Q: What does an ML model of a learned potential give for amorphous Si45Mg35Ti20 oxynitride with 36% N?
A: The dens. is 3.05 g/cm^3.

Task: estimate the ML model of a learned potential result for amorphous La41Si36Sc23 oxynitride with 40% N.
Answer: dens. 4.77 g/cm^3

Q: What does an ML model of a learned potential give for non-crystalline TaSiYOxNy (Ta:Si:Y = 56:37:7, O:N = 95:5)?
A: The dens. is 5.22 g/cm^3.

Task: estimate the ML model of a learned potential result for non-crystalline Al₀.₆₇La₀.₂₇Si₀.₀₆O₁.₅₃.
Answer: dens. 4.00 g/cm^3

Q: What does an ML model of a learned potential give for amorphous Al49Si35La16 oxynitride with 33% N?
A: The dens. is 3.63 g/cm^3.

Task: estimate the ML model of a learned potential result for non-crystalline SiTaOxNy (Si:Ta = 80:20, O:N = 63:37).
Answer: dens. 3.79 g/cm^3

Q: What does an ML model of a learned potential give for non-crystalline Al₀.₅₃Si₀.₂₅Sc₀.₂₂O₁.₆₂₅?
A: The dens. is 2.91 g/cm^3.

Task: estimate the ML model of a learned potential result for amorphous Al50Si34La16 oxide.
Answer: dens. 3.31 g/cm^3

Task: estimate the ML model of a learned potential result for non-crystalline As₂₇Cr₂₃Si₁₆Te₃₄.
Answer: dens. 4.51 g/cm^3

Task: estimate the ML model of a learned potential result for amorphous Sb57Al27Y16 oxynitride with 7% N.
Answer: dens. 4.64 g/cm^3

Task: estimate the ML model of a learned potential result for non-crystalline Si₀.₆₄Al₀.₂₄Sc₀.₁₂O₁.₈₂.
Answer: dens. 2.45 g/cm^3

Q: What does an ML model of a learned potential give for amorphous 50SiO2·14.6La2O3·28MgO·7.3Al2O3?
A: The dens. is 3.71 g/cm^3.

Task: estimate the ML model of a learned potential result for amorphous Sb14Se73Te13.
Answer: dens. 4.81 g/cm^3

Q: What does an ML model of a learned potential give for amorphous Ga24Ge10Si6Se60?
A: The dens. is 4.29 g/cm^3.

Q: What does an ML model of a learned potential give for non-crystalline Ga₉S₈₂Si₉?
A: The dens. is 2.07 g/cm^3.

Task: estimate the ML model of a learned potential result for non-crystalline As₃₆S₅₈Si₆.
Answer: dens. 2.78 g/cm^3

Task: estimate the ML model of a learned potential result for non-crystalline AlSiOxNy (Al:Si = 59:41, O:N = 72:28).
Answer: dens. 2.81 g/cm^3

Task: estimate the ML model of a learned potential result for non-crystalline Al₀.₄₁Y₀.₃Si₀.₂₉O₁.₆₄₅.
Answer: dens. 3.48 g/cm^3

Q: What does an ML model of a learned potential give for non-crystalline SiAlTiOxNy (Si:Al:Ti = 72:21:7, O:N = 76:24)?
A: The dens. is 2.59 g/cm^3.

Task: estimate the ML model of a learned potential result for non-crystalline Si₀.₅₇Al₀.₃₆Ta₀.₀₇O₁.₈₅₅.
Answer: dens. 2.74 g/cm^3

Q: What does an ML model of a learned potential give for non-crystalline Ge₅₇S₃₅Sb₈?
A: The dens. is 4.15 g/cm^3.

Task: estimate the ML model of a learned potential result for non-crystalline As₂₄S₅₁Se₂₅.
Answer: dens. 3.13 g/cm^3

Q: What does an ML model of a learned potential give for amorphous Se25Si9Sb4Te62?
A: The dens. is 5.08 g/cm^3.

Q: What does an ML model of a learned potential give for non-crystalline Sc₀.₃₈Si₀.₃₇Ta₀.₂₅O₁.₉₃₅?
A: The dens. is 4.27 g/cm^3.